Surrogate-model predictions

ML-predicted r2SCAN+rVV10 run on CuAu(101) deposited on PbF2(111) (remark: this method failed a lab check: a work of adhesion's change between two substrates) finished: work of separation = 0.66 J/m²
ML-predicted r2SCAN+rVV10 run on cubic AlAs(110)/rhombohedral Cs2O(10-14) interface finished: work of separation = 0.46 J/m²
ML-predicted r2SCAN+rVV10 run on cubic Ca(111)/cubic YPt3(110) interface finished: work of separation = 3.68 J/m²
ML-predicted r2SCAN+rVV10 run on Fm-3m TbAs(100) on R-3m HgIn(01-12) finished: work of separation = 0.97 J/m²
ML-predicted r2SCAN+rVV10 run on cubic Na(100)/tetragonal W2B(101) interface finished: work of separation = 1.4 J/m²
ML-predicted r2SCAN+rVV10 run on Sc(0001) deposited on LaGaO3(120) (remark: this method failed a lab check: a work of adhesion's change between two substrates) finished: work of separation = 3.06 J/m²
ML-predicted r2SCAN+rVV10 run on orthorhombic LaRh(010)/cubic CsAu(110) interface (remark: this method failed a lab check: work of separation) finished: work of separation = 0.87 J/m²
ML-predicted r2SCAN+rVV10 run on Pm-3n Cr3Si(111) on Fm-3m DyH2(111) finished: work of separation = 3.07 J/m²
ML-predicted r2SCAN+rVV10 run on Li(110) deposited on NaF(001) (remark: this method failed a lab check: a work of adhesion's change between two substrates) finished: work of separation = 0.5 J/m²
ML-predicted r2SCAN+rVV10 run on tetragonal Nb4N5(001)/tetragonal TaP(001) interface finished: work of separation = 3.48 J/m²
ML-predicted r2SCAN+rVV10 run on hexagonal WC(10-11)/tetragonal IrO2(100) interface finished: work of separation = 4.16 J/m²
ML-predicted r2SCAN+rVV10 run on Im-3m Cs(111) on P6/mmm YCu5(0001) finished: work of separation = 0.86 J/m²